Estimated by a model fitted to DFT

Compound; Functional; Work of interfacial separation [J/m²]
Sc2Te3(001)/ZnSe(110) interface; ML-predicted r²SCAN+rVV10; 0.92
Li2Te(111)/SnO2(100) interface; ML-predicted r²SCAN+rVV10; 0.68
NiMnSb(111)/Tm(10-10) interface; ML-predicted r²SCAN+rVV10; 2.73
Ca4Sb2O(001)/LaRhO3(001) interface; ML-predicted r²SCAN+rVV10; 1.44